Estimates, from a fitted model

Columns: ML-estimated Debye temperature [K]; ML-estimated melting point [kelvin]
Sr2MgMn2As2O2: 281, 1600
Ni0.4Cu1.6P: 300, 1100
NaAlTe2O8: 502, 1300
TaAlPt: 314, 2000
I4/mmm KCo2Ge2: 269, 1200
HoLaOS2: 290, 1900
cubic Nb0.8Zr0.2 (Im-3m): 240, 2300
MnGa2Pt3: 240, 1400